Estimates for ideal, clean interfaces

P42/mnm RuO2(100) on Pmmn TaNi3(010) by ML-predicted r2SCAN+rVV10 -> work of separation 4.08 J/m²
P4132 Mo3Al2C(100) on Cmce P(010) by ML-predicted r2SCAN+rVV10 (remark: this method failed a lab check: work of separation) -> work of separation 1.69 J/m²
HfIr3(110) on body-centered cubic W(111) by ML-predicted r2SCAN+rVV10 -> work of separation 6.66 J/m²
GaSe(0001) [P63/mmc] on Ag2GeS3(010) by ML-predicted r2SCAN+rVV10 -> work of separation 0.29 J/m²
TiSe(10-10) on Ba2ZrO4(001) by ML-predicted r2SCAN+rVV10 (remark: this method failed a lab check: work of separation) -> work of separation 0.33 J/m²
I-4 Zr3Te(100) on Im-3m Li(100) by ML-predicted r2SCAN+rVV10 -> work of separation 1.55 J/m²
V2AlC(0001) on SnNb2O6(001) by ML-predicted r2SCAN+rVV10 (remark: this method failed a lab check: work of separation) -> work of separation 2.74 J/m²
Ru(10-10) on CsCl(100) by ML-predicted r2SCAN+rVV10 (remark: this method failed a lab check: work of separation) -> work of separation 0.86 J/m²